ML estimates for real and hypothetical materials.

ML-r2SCAN+rVV10 gives Cr$_2$TiO$_8$ (space group P-3m1, trigonal) a conduction-band effective mass of 1.24 mₑ.
ML-r2SCAN+rVV10 gives a (11-23)-oriented Pt$_{20}$Mn$_7$ surface (space group R-3, rhombohedral) an electron work function of 5.17 eV.
ML-DFT (r2SCAN) predicts that Al$_4$Ga$_2$Ge$_3$MoO$_{18}$ (space group P-1, triclinic) has a static ε$_r$ of 15.9.
ML-DFT (r2SCAN) predicts that BaNiIn$_3$ (space group Pm, monoclinic) has a bulk modulus of 48.7 GPa.
ML-DFT (r2SCAN) predicts that WO$_3$-SiO$_2$-Al$_2$O$_3$ glass (molar ratio 53.3:44.1:2.6) (remark: a learned potential made the glass) has a static dielectric constant ε$_0$ of 6.52.
ML-r2SCAN+rVV10 with HSE06 band edges gives monolayer GaSe on PtTe (remark: this method failed a lab check) an n-type SBH of 1.36 eV.
ML-r2SCAN with HSE06 band edges predicts that a substitutional europium impurity at the calcium site in CaInF$_5$ (space group C2/c, monoclinic) (remark: further charges may be stable) has a trap level E$_t$ − E$_v$ (0/1+) of 4.68 eV.
ML-r2SCAN+U gives Sc$_2$HfCO$_2$ (space group P6$_3$/mmc, hexagonal) a heat of formation of -2.40 eV per atom.
ML-DFT (r2SCAN) gives K$_8$Ti$_3$GeF$_{24}$ (space group R3, rhombohedral) a static ε$_r$ of 7.2.
ML-DFT (r2SCAN) gives LaPtSi (space group I41md) a ρ(300 K) of 109 μΩ·cm.
ML-hybrid DFT (HSE06) predicts that Sr$_{23}$PbHf$_4$O$_{32}$ (space group Cmmm, orthorhombic) has an estimated electronic band gap of 4.00 eV.
ML-r2SCAN with HSE06's shift predicts that La$_2$O$_3$-SiO$_2$-B$_2$O$_3$ glass (molar ratio 35.3:52.9:11.8) (remark: a learned potential made the glass; this method failed a lab check) has an estimated Tauc-plot optical bandgap of 6.19 eV.